Properties predicted by machine learning for possibly hypothetical materials.

We ran ML-r2SCAN meta-GGA on BaZn2V2O8 in P-3 and found that its total (electronic + ionic) dielectric constant is 9.0.
We ran ML-r2SCAN meta-GGA on Y(NO3)3 in R3 and found that its total (electronic + ionic) dielectric constant is 4.96.
We ran ML-r2SCAN+U and HSE06 on CrVF7 in Imma and found that its total (electronic + ionic) dielectric constant is 5.75.
When HfGa6Si3Sn2S3O18 in Cm is calculated with ML-r2SCAN meta-GGA, the total (electronic + ionic) dielectric constant is 9.6.
We ran ML-r2SCAN meta-GGA on RbSeO2F in P4_222 and found that its total (electronic + ionic) dielectric constant is 6.10.
We ran ML-r2SCAN+U and HSE06 on W2(PO4)3 in P2_1/c and found that its total (electronic + ionic) dielectric constant is 8.4.
We ran ML-r2SCAN meta-GGA on Ti3Ge7O20 in Cmmm and found that its total (electronic + ionic) dielectric constant is 24.4.
When ZnNi9O10 in P-1 is calculated with ML-r2SCAN+U and HSE06, the total (electronic + ionic) dielectric constant is 12.4.
When ZnNiPd3O9 in P-1 is calculated with ML-r2SCAN+U and HSE06, the total (electronic + ionic) dielectric constant is 14.1.
We ran ML-r2SCANh on Ca2InSbO6 in P2_1/c and found that its total (electronic + ionic) dielectric constant is 15.1.
When LaSbO3 in Pnma is calculated with ML-r2SCAN meta-GGA, the total (electronic + ionic) dielectric constant is 19.3.
We ran ML-r2SCAN meta-GGA on YNb3O6 in P6_3/mcm and found that its total (electronic + ionic) dielectric constant is 13.4.